Estimated by a model fitted to DFT

According to surrogate r²SCAN+rVV10, Fm-3m Pd(111) on F-43m ScNiSb(110) (remark: this method failed a lab check: work of separation) has a separation work of 3.39 J/m2. According to surrogate r²SCAN+rVV10, Ni(111) with a NbB2(10-11) overlayer has a separation work of 4.25 J/m2. At the surrogate r²SCAN+rVV10 level, a film of Pt(001) on Ti-terminated Ti5Si3(10−11) (remark: this method has passed no lab check, and failed one on pairs that react) shows an ideal work of separation (W_sep) of 5.72 J/m2. According to surrogate r²SCAN+rVV10, CoSn2(110) with a ZrN(100) overlayer has a separation work of 1.48 J/m2. At the surrogate r²SCAN+rVV10 level, I41/amd Mg2NF(101) on F-43m AlAs(110) shows a separation work of 1.42 J/m2. At the surrogate r²SCAN+rVV10 level, HfS3(001) with a ThRh3(111) overlayer (remark: this method failed a lab check: work of separation) shows a separation work of 1.77 J/m2. At the surrogate r²SCAN+rVV10 level, TaAs(001) with a Mo2C(010) overlayer shows a separation work of 4.59 J/m2. At the surrogate r²SCAN+rVV10 level, SiC(100) [F-43m] with an AuSn(10-11) overlayer (remark: this method failed a lab check: work of separation) shows a separation work of 3.35 J/m2. According to surrogate r²SCAN+rVV10, Fm-3m Au(100) on F-43m InAs(110) (remark: this method failed a lab check: work of separation) has a separation work of 1.44 J/m2. At the surrogate r²SCAN+rVV10 level, a film of Cu(001) on YF3(010) (remark: this method failed a lab check: a work of adhesion's change between two substrates) shows an ideal work of separation (W_sep) of 0.43 J/m2. According to surrogate r²SCAN+rVV10, LaCuO3(11-20) with a SrPd2(110) overlayer has a separation work of 2.56 J/m2. According to surrogate r²SCAN+rVV10, NiSi(011) with a ZrPtGe(001) overlayer has a separation work of 2.81 J/m2. According to surrogate r²SCAN+rVV10, I4/mcm Ta2B(101) on Pbcn W2C(010) has a separation work of 5.25 J/m2. According to surrogate r²SCAN+rVV10, a film of Be(0001) on MgGa2O4(001) (remark: this method failed a lab check: a work of adhesion's change between two substrates) has an ideal work of separation (W_sep) of 0.64 J/m2. According to surrogate r²SCAN+rVV10, I41/amd MoB(001) on P6/mmm AlB2(10-12) has a separation work of 3.73 J/m2. According to surrogate r²SCAN+rVV10, InS(100) with a NdOBr(001) overlayer has a separation work of 0.23 J/m2. According to surrogate r²SCAN+rVV10, F-43m ZnS(110) on Pmc21 AlInN2(100) [wurtzite (11-20)] has a separation work of 0.67 J/m2. According to surrogate r²SCAN+rVV10, V3Sb(100) with a TiAl3(001) overlayer has a separation work of 3.31 J/m2. At the surrogate r²SCAN+rVV10 level, TlI(001) with a NbB(010) overlayer (remark: this method failed a lab check: work of separation) shows a separation work of 1.41 J/m2. According to surrogate r²SCAN+rVV10, NiSi2(110) with a TaP(103) overlayer has a separation work of 1.77 J/m2. According to surrogate r²SCAN+rVV10, Sc4C3(100) with a Bi2Ru2O7(100) overlayer (remark: this method failed a lab check: work of separation) has a separation work of 3.43 J/m2. According to surrogate r²SCAN+rVV10, ZnSb2O6(100) with a HfN(100) overlayer (remark: this method failed a lab check: work of separation) has a separation work of 3.57 J/m2. At the surrogate r²SCAN+rVV10 level, CoPt(100) with a LaSe(100) overlayer shows a separation work of 2.68 J/m2. At the surrogate r²SCAN+rVV10 level, Ca4Bi2O(001) with a TmIn3(100) overlayer (remark: this method failed a lab check: work of separation) shows a separation work of 1.18 J/m2.